Surrogate-model predictions

K2UO4(001) with a Ru(0001) overlayer / ML-predicted r²SCAN+rVV10 (remark: this method failed a lab check: work of separation) / W_sep 0.51 J m-2
TiAl3(101) with an InBi(001) overlayer / ML-predicted r²SCAN+rVV10 / W_sep 1.39 J m-2
Y2C(10-14) with a RuAl(110) overlayer / ML-predicted r²SCAN+rVV10 / W_sep 2.82 J m-2
Fd-3m LiGa(100) on P6/mmm TaB2(10-12) / ML-predicted r²SCAN+rVV10 / W_sep 2.95 J m-2
Co2MnSi(110) with a NbRh3(111) overlayer / ML-predicted r²SCAN+rVV10 / W_sep 4.54 J m-2
PbSe(111) with a WN(0001) overlayer / ML-predicted r²SCAN+rVV10 (remark: this method failed a lab check: work of separation) / W_sep 1.28 J m-2
Fm-3m YSe(100) on I4/mmm TiGa3(112) / ML-predicted r²SCAN+rVV10 / W_sep 1.36 J m-2
R-3m PtCoO2(0001) on P-3m1 CaCd2Sb2(01-11) / ML-predicted r²SCAN+rVV10 (remark: this method failed a lab check: work of separation) / W_sep 3.13 J m-2
BeO(10-10) with a Cu3Sn(021) overlayer / ML-predicted r²SCAN+rVV10 (remark: this method failed a lab check: work of separation) / W_sep 0.96 J m-2
P3121 IrGe4(0001) on Fm-3m Ag(111) / ML-predicted r²SCAN+rVV10 / W_sep 1.84 J m-2
KMgF3(110) with a CaO(100) overlayer / ML-predicted r²SCAN+rVV10 / W_sep 0.53 J m-2
WSi2(001) (molybdenum disilicide structure)/Ni(001) interface / ML-predicted r²SCAN+rVV10 (remark: this method has passed no lab check, and failed one on pairs that react) / W_sep 4.93 J m-2
YSi(001) with a ScSe(100) overlayer / ML-predicted r²SCAN+rVV10 / W_sep 1.35 J m-2
Pm-3m AuZn(100) on P41212 Ti5Si4(101) / ML-predicted r²SCAN+rVV10 / W_sep 2.96 J m-2
RuO2(100) (rutile structure)/Au(001) interface / ML-predicted r²SCAN+rVV10 (remark: this method has passed no lab check, and failed one on pairs that react) / W_sep 1.01 J m-2
Rh2P(111) with a ScSe(100) overlayer / ML-predicted r²SCAN+rVV10 / W_sep 2.02 J m-2
MgS(100) with a LaPt2(100) overlayer / ML-predicted r²SCAN+rVV10 (remark: this method failed a lab check: work of separation) / W_sep 1.03 J m-2
Ti3AlC(100) with a Ti3SiC2(10-12) overlayer / ML-predicted r²SCAN+rVV10 / W_sep 3.83 J m-2
P-3m1 TiTe2(0001) on Pnma GeSe(100) / ML-predicted r²SCAN+rVV10 (remark: this method failed a lab check: work of separation) / W_sep 0.34 J m-2
polar orthorhombic ZrO2(100) with a PtAl(110) overlayer / ML-predicted r²SCAN+rVV10 (remark: this method failed a lab check: work of separation) / W_sep 1.6 J m-2
Na2S(111) with a Sr3P2O8(0001) overlayer / ML-predicted r²SCAN+rVV10 / W_sep 0.63 J m-2
CoPt(001) with a Sc2C(01-11) overlayer / ML-predicted r²SCAN+rVV10 / W_sep 3.68 J m-2
SnSe(010) [Cmcm] with a Ti2InN(0001) overlayer / ML-predicted r²SCAN+rVV10 (remark: this method failed a lab check: work of separation) / W_sep 2.93 J m-2
P6/mmm ZrB2(0001) on Fd-3m CoAl2O4(111) / ML-predicted r²SCAN+rVV10 (remark: this method failed a lab check: work of separation) / W_sep 2.54 J m-2